# Properties predicted by machine learning for real and hypothetical materials (not calculations)

[ML-r2SCAN+rVV10] F-43m HfPdSn(110) on Pmc21 GaYN2(110) [wurtzite (10-10)] (remark: this method failed a lab check): W_sep = 2.4 J/m2
[ML-r2SCAN with HSE06's shift] amorphous Ga56S35Se9 (remark: a learned potential made the glass; this method failed a lab check): estimated Tauc gap = 1.4 eV
[ML-r2SCAN+rVV10 with HSE06 band edges] iridium(001)/zinc fluoride (100) interface: Schottky barrier height for electrons = 2.4 eV
[ML-r2SCAN+rVV10 with HSE06 band edges] copper(110)/1L-MoS2 junction (remark: this method failed a lab check): Schottky barrier height for electrons = 0.5 eV
[ML-r2SCAN+rVV10] K4NaCuO3 [Immm], (010) surface: surface energy γ = 0.4 J/m2
[ML-r2SCAN+rVV10 with HSE06 band edges] MgAs4(100) with a rhodium(100) overlayer, lattice match 2 (remark: this method failed a lab check): Schottky barrier height for electrons = 1.0 eV
[ML-r2SCAN] amorphous Al2O3-SiO2-GeO2-P2O5 (molar ratio 34.8:32.6:25.5:7.1) (remark: a learned potential made the glass): zero-frequency dielectric constant = 6.1
[ML-r2SCAN+rVV10 with HSE06 band edges] ruthenium(0001)/1L-HfSe2 junction (remark: this method failed a lab check): Schottky barrier height for electrons = 0.3 eV